Estimates for ideal, clean interfaces

## P4/mmm CoPt(001) on R-3c Al2O3(0001)
ML-estimated r2SCAN+rVV10 results
remark: this method failed a lab check: work of separation
W_sep: 1.3 J/m2

## F-43m VFeSb(110) on P21/c Ca3WO6(10-1)
ML-estimated r2SCAN+rVV10 results
W_sep: 2 J/m2

## cubic Y3Al5O12(110) grown on cubic Rb2Te(110)
ML-estimated r2SCAN+rVV10 results
W_sep: 1.1 J/m2

## P63/m Ti3Se4(11-20) on R-3m Sb2Te3(0001)
ML-estimated r2SCAN+rVV10 results
remark: this method failed a lab check: work of separation
W_sep: 0.2 J/m2

## I-42m Cu2CdSnS4(001) on F-43m GaP(110)
ML-estimated r2SCAN+rVV10 results
W_sep: 0.5 J/m2

## cubic LaZn(100) grown on C49 ZrSi2(021)
ML-estimated r2SCAN+rVV10 results
W_sep: 2.6 J/m2

## rhombohedral Ni3C(10-14) grown on orthorhombic Pd3S(001)
ML-estimated r2SCAN+rVV10 results
W_sep: 3.4 J/m2

## Cmcm Zr3AlN(001) on P42/mnm MgH2(110)
ML-estimated r2SCAN+rVV10 results
remark: this method failed a lab check: work of separation
W_sep: 1.9 J/m2

## hexagonal Ti2AlC(0001) grown on cubic HgF2(111)
ML-estimated r2SCAN+rVV10 results
remark: this method failed a lab check: work of separation
W_sep: 5.4 J/m2

## Pnma CsPbBr3(010) on P4/nmm AgLaOS(001)
ML-estimated r2SCAN+rVV10 results
W_sep: 0.8 J/m2

## hexagonal Co(10-10) grown on CsCl-type HoMg(100)
ML-estimated r2SCAN+rVV10 results
W_sep: 3.4 J/m2

## cubic TmMg(100) grown on rock-salt ThGe(100)
ML-estimated r2SCAN+rVV10 results
W_sep: 2.1 J/m2